Machine-learned estimates follow: all values approximate what the named method would give, and none is a calculation or measurement. Some random noise has been added.

Question: For the Te-on-Se substitution adjacent to one Zr atom in place of a host Zn atom in ZnSe (F-43m), what is the defect binding energy (pair and separate parts all uncharged, positive means bound) in ML-predicted HSE06? Answer: 0.5 eV.
The predicted relaxed interfacial work of separation for an interface holding 7.6e14 atoms/cm² of S between NiAl(110) and rock salt-type TiC(110) (remark: not checked against measurements), using ML-predicted r2SCAN, is about 0.7 J/m².
Going by ML-predicted HSE06, the pairing energy (isolated neutral defects minus neutral pair, positive if bound) for S on a host lattice site in the first coordination shell of a single Sn atom replacing Ge in Ge should be about 0.4 eV.
For the solute segregation energy (energy with the dopant at its preferred interface site less that with it in the semiconductor) of substitutional S at the interface that Si(110) forms with TaRh3 (relaxed from COD 1537859) (remark: an idealized interface), ML-predicted r2SCAN yields about -2.3 eV.
Entry for an interstitial Ti atom adjacent to Zn at an interstitial site in bulk 2H-MoS2: ML-predicted HSE06 defect binding energy (pair and separate parts all uncharged, positive means bound) = about 0.91 eV.
ML-predicted r2SCAN predicts the segregation energy (dopant energy at the best interface site minus that inside the semiconductor) for H at an interstitial site at the interface that SiGe(001) forms with Cr3Ge (remark: an idealized interface) to be -1.63 eV.
ML-predicted r2SCAN work of separation (relaxed, with the impurity staying on whichever surface gives the lower energy) for Sn(100) deposited over 13.5 atoms of Cl per square nanometre on W-ended CuAl2-type W2B(001) (remark: not checked against measurements): about 0.49 J/m².
The short answer is that the ML-predicted r2SCAN relaxed separation work for ζ-Fe2N-type Mo2C(111) covered first with F at a dose of 4.1e14 cm^-2 and then with RuAl(110) (remark: not checked against measurements) is 1.53 J/m².
Turning to an overlayer of Ag(111) on W2C(111) (ζ-Fe2N structure) with 8.2 S atoms per square nanometre at the buried interface (remark: not checked against measurements), the ML-predicted r2SCAN work of adhesion (energy per area to part the interface into relaxed surfaces, leaving the impurity where the energy is lower) amounts to 0.67 J/m².
For reference, the ML-predicted r2SCAN interfacial dopant segregation energy for the Fe_i defect sitting between the Nb3Ge (A15) film and the Si(111) surface (remark: an idealized interface) is -2.9 eV.
Within the ML-predicted r2SCAN+rVV10 approximation, the relaxed work of separation (cost per unit area of detaching the film, with the impurity on the more favourable face) for a layer of Cr(110) on a substrate of VN(110) (rock salt structure) with P at a dose of 4.2e14 cm^-2 sandwiched between them (remark: this method has passed no lab check, and failed one on pairs that react) takes the value 2.1 J/m².
